{"compound": "Dy2Te5O13", "space_group": "P-1", "method": "ML-r2SCAN+rVV10", "me* [mₑ]": 1.55}
{"compound": "triclinic KNa6Tl3Cu2As4Se16", "space_group": "#2", "method": "ML-r2SCAN and r2SCAN+rVV10", "high-frequency dielectric constant ε∞": 6.94}